# Neural-network predictions for possibly hypothetical materials (not simulated directly)

Within ML-r2SCAN+rVV10, SeO3 in P21/m (at 300 K) is found to have a lattice contribution to the thermal conductivity of 5 W/(m K).
Within ML-r²SCAN, K2Zn3(SeO3)4 in C2/c (at 300 K) is found to have a lattice contribution to the thermal conductivity of 0.7 W/(m K).